Q: What does ML-DFT-r2SCAN give for hexagonal CeCu₄B [P6/mmm]?
A: The stiffness matrix element C13 is 85 GPa.

Q: What does ML-r²SCAN+rVV10 give for monoclinic C₁₀H₁₂O₃ [P2₁]?
A: The stiffness matrix element C13 is 8 GPa.

Q: What does ML-DFT-r2SCAN give for Hf8Ga2Sn [C2/m]?
A: The stiffness matrix element C13 is 76 GPa.

Task: estimate the ML-DFT-r2SCAN result for monoclinic Sr₂CaInS₄O₂ [P2₁/c].
Answer: stiffness matrix element C13 33 GPa

Task: estimate the ML-DFT-r2SCAN result for monoclinic V₁₀Ag [C2/m].
Answer: stiffness matrix element C13 118 GPa

Q: What does ML-r²SCAN+rVV10 give for monoclinic PdSiS₃ [C2/m]?
A: The stiffness matrix element C13 is 14 GPa.

Task: estimate the ML-DFT-r2SCAN result for tetragonal Ti₂₀Al₅Sb₃Ir₂ [P4/mcc].
Answer: stiffness matrix element C13 79 GPa

Q: What does ML-DFT-r2SCAN give for tetragonal Co₂RhSi₂ [P4/mbm]?
A: The stiffness matrix element C13 is 172 GPa.

Task: estimate the ML-DFT-r2SCAN result for monoclinic La₂YScS₆ [P2₁/c].
Answer: stiffness matrix element C13 56 GPa

Task: estimate the ML-DFT-r2SCAN result for tetragonal K₄Th₇NpTe₁₂ [P4₂/mmc].
Answer: stiffness matrix element C13 27 GPa

Q: What does ML-DFT-r2SCAN give for trigonal Y₂HfB₃ [P3̄m1]?
A: The stiffness matrix element C13 is 33 GPa.

Q: What does ML-DFT-r2SCAN give for AlMgPd2 [P4/mmm]?
A: The stiffness matrix element C13 is 116 GPa.

Q: What does ML-DFT-r2SCAN give for rhombohedral Li₄Zr₃S₈ [R3̄m]?
A: The stiffness matrix element C13 is 18 GPa.

Task: estimate the ML-DFT-r2SCAN result for WPt4Au [Pmmm].
Answer: stiffness matrix element C13 177 GPa

Q: What does ML-r²SCAN+U give for monoclinic LiTiP₂H₇ [P2₁/c]?
A: The stiffness matrix element C13 is 10 GPa.

Task: estimate the ML-DFT-r2SCAN result for hexagonal HfPdGe [P6̄2m].
Answer: stiffness matrix element C13 129 GPa